Output of a DFT surrogate for known or invented materials (not calculations).

ML-r²SCAN gives orthorhombic Ba3Sc4Sn4Pd14 (Pmmm) a modulus of elasticity in shear of 29.6 GPa.
ML-r²SCAN gives BaGd2O4 (Fd-3m) an E_form of -3.42 eV per atom.
ML-r2SCAN+rVV10 gives Fe(110)/monolayer MoSe2 an unrelaxed work of separation W_sep of 1.38 J/m^2.
ML-r2SCAN+rVV10 gives amorphous (TeO2)0.608(SiO2)0.287(Al2O3)0.061(P2O5)0.044 (remark: a learned potential made the glass) an E of 51.6 GPa.
ML-r2SCAN+rVV10 predicts that the Ruddlesden-Popper Ca3Ti2O7(100)/monoclinic Nb2O5(111) interface (remark: this method failed a lab check) has a work of separation (WoS) of 1.31 J/m^2.
ML-r²SCAN gives orthorhombic Si2Pd3Ag (Fmmm) an estimated E_g of 0.00 eV.
ML-DD-RSH-CAM gives a vacancy on the Bi sublattice in monoclinic LaBiIr2S2 (P2_1) (remark: further charges may be stable) a (+/0) donor level above the valence band of 0.34 eV.
ML-r²SCAN gives orthorhombic KCuCO3 (Cmce) an electronic contribution to the dielectric constant of 2.89.
ML-r²SCAN gives hexagonal Eu3Mn3In2Si (P-62m) an estimated E_g of 0.00 eV.
ML-G0W0 with spin-orbit coupling predicts that orthorhombic CaWO4 (Pmn2_1) has an estimated E_g of 5.47 eV.
ML-r2SCAN+rVV10 predicts that Fm-3m RbCl(110) on R-3m Ba3As2O8(0001), fit 2 (remark: this method failed a lab check) has a work of separation (WoS) of 0.40 J/m^2.
ML-r2SCAN+rVV10 gives tetragonal BaThP2S8 (P4_2/mbc) (remark: without LO-TO splitting) a maximum zone-center phonon frequency (no LO-TO splitting) of 611 cm⁻¹.
ML-r2SCAN+rVV10 with HSE06 band edges predicts that monolayer PtTe2 on In(101) (remark: this method failed a lab check) has an n-SBH of 0.60 eV.
ML-r²SCAN gives the triclinic Ga15Si8NbO32 (101) surface (P1) a surface energy γ of 0.66 J/m^2.
an ML model of the study of adsorption in HSE06+D4 (starting from r2SCAN's structures) gives the cubic FeGa4 (111) surface (Im-3m) a HSE06-D4 adsorption energy of OH of -0.72 eV.
ML-r2SCAN+rVV10 gives monoclinic C2H13B11KNO (C2/m) a bulk modulus of 13.3 GPa.